A fitted model's guesses (not first-principles results)

When melt-quenched amorphous Fe-P-Cr-W (20 at.% P, 10 at.% Cr and 8 at.% W, balance Fe) is calculated with ML-DFT (r2SCAN) (remark: a learned potential made the glass; the modulus is about 15% above a fully relaxed glass's), the Young's modulus is 150 GPa.